CPb3S8Sr3 (P1) | ML-r2SCAN+rVV10 and r2SCAN | polaron binding energy for electrons: 62 meV
CdCs6Se4 (P6_3mc) | ML-r2SCAN+rVV10 and r2SCAN | Fröhlich α (holes): 5.6
Ca5MgTe6 (C2/m), N replacing Te, at the defect's most favorable μ limit | ML-r2SCAN+rVV10 with HSE06 band edges (remark: further charges may be stable) | formation energy E_f of the defect with charge +2 for a Fermi level at the top of the valence band: 3.00 eV
NiSbTe (P21/c) | ML-r2SCAN meta-GGA | maximum phonon frequency: 218 cm⁻¹